Output of a DFT surrogate for known or invented materials

the CaF2 (111)–Sn (100) interface was studied in ML-r2SCAN+rVV10 with HSE06 band edges, where its electron barrier equals 3.91 eV.